# Predictions of a model fitted to DFT for materials that may not exist

ML-DFT (r2SCAN) run on Sc2VGaN (P4/mmm) finished: size of the spin polarisation at Fermi level = 1 %